Machine-learning estimates, not calculations

compound; theory; remark; work of separation per unit area [J m⁻²]
dihafnium sulfide (10-10)/RbLuS2(0001) interface; surrogate r2SCAN+rVV10; this method failed a lab check: work of separation; 0.2